pretty sure the ML-estimated stiffness coefficient C33 of Li2Ga3B6As3O22 is 182 GPa

pretty sure the ML-estimated stiffness coefficient C33 of KRh₃ is 180 GPa